Surrogate-model predictions

According to ML-estimated r2SCAN+rVV10, AgCu₂PS₄(010) with a Ti(101̄0) overlayer (remark: this method failed a lab check: work of separation) has a work of interfacial separation of 3.69 J m⁻².
According to ML-estimated r2SCAN+rVV10, TiSi₂(010) [Fddd] with a Nb₃Pt(111) overlayer has a work of interfacial separation of 4.13 J m⁻².
At the ML-estimated r2SCAN+rVV10 level, LaOF(001) with a LiPd(101̄0) overlayer (remark: this method failed a lab check: work of separation) shows a work of interfacial separation of 1.1 J m⁻².
At the ML-estimated r2SCAN+rVV10 level, ZrGe₂(001) with a TmMg(100) overlayer shows a work of interfacial separation of 2.7 J m⁻².
At the ML-estimated r2SCAN+rVV10 level, Ti₃Al(101̄0) with a Sr₃SnO(100) overlayer shows a work of interfacial separation of 1.89 J m⁻².
At the ML-estimated r2SCAN+rVV10 level, YPtSb(100) with a NiB(111) overlayer (remark: this method failed a lab check: work of separation) shows a work of interfacial separation of 2 J m⁻².
According to ML-estimated r2SCAN+rVV10, the Li(110)/FeB-type ZrSi(210) interface (remark: this method has passed no lab check, and failed one on pairs that react) has a work of separation (WoS) of 1.67 J m⁻².
At the ML-estimated r2SCAN+rVV10 level, CuInO₂(011̄2) with a Nb₂C(100) overlayer (remark: this method failed a lab check: work of separation) shows a work of interfacial separation of 2.55 J m⁻².
According to ML-estimated r2SCAN+rVV10, NdOCl(001) with a LaRu₂(100) overlayer (remark: this method failed a lab check: work of separation) has a work of interfacial separation of 0.65 J m⁻².
According to ML-estimated r2SCAN+rVV10, Ni₃P(100) with a Ta₂Ni(211) overlayer has a work of interfacial separation of 4.91 J m⁻².
According to ML-estimated r2SCAN+rVV10, CdGeAs₂(110) with a LaH₂(111) overlayer (remark: this method failed a lab check: work of separation) has a work of interfacial separation of 1.67 J m⁻².
According to ML-estimated r2SCAN+rVV10, MgAg(110) with a NdSe(100) overlayer has a work of interfacial separation of 1.08 J m⁻².